Estimated by a model fitted to DFT

{"formula": "CuRhO2(10-14)/MgO(100)", "xc": "ML-estimated r2SCAN+rVV10", "work of separation per unit area [J/m2]": 0.92}
{"formula": "V(110)/TaB(101) interface", "xc": "ML-estimated r2SCAN+rVV10", "remark": "this method has passed no lab check, and failed one on pairs that react", "interface separation energy [J/m2]": 4.74}
{"formula": "TaSi2(10-10)/NdCd(110)", "xc": "ML-estimated r2SCAN+rVV10", "work of separation per unit area [J/m2]": 2.79}
{"formula": "VRh3(110)/Sr2TiO4(001)", "xc": "ML-estimated r2SCAN+rVV10", "remark": "this method failed a lab check: work of separation", "work of separation per unit area [J/m2]": 1.72}
{"formula": "ScSe(100)/Cs(110)", "xc": "ML-estimated r2SCAN+rVV10", "work of separation per unit area [J/m2]": 0.39}
{"formula": "TiW(100) [bcc (100)]/BaSiO3(001)", "xc": "ML-estimated r2SCAN+rVV10", "remark": "this method failed a lab check: work of separation", "work of separation per unit area [J/m2]": 1.27}
{"formula": "CrB4(101)/YAg(100)", "xc": "ML-estimated r2SCAN+rVV10", "work of separation per unit area [J/m2]": 3.21}
{"formula": "I4/mmm Pt2Si(100) on I4/mmm In(001)", "xc": "ML-estimated r2SCAN+rVV10", "work of separation per unit area [J/m2]": 2.27}